Q: What does ML-r²SCAN give for Co3Au on amorphous Al2O3 (remark: a learned potential made the glass; this method failed a lab check)?
A: The metal gate effective work function is 4.63 eV.

Task: estimate the ML-r²SCAN result for an Y3Ti/SiO2 gate stack (remark: a learned potential made the glass; this method failed a lab check).
Answer: metal gate effective work function 3.21 eV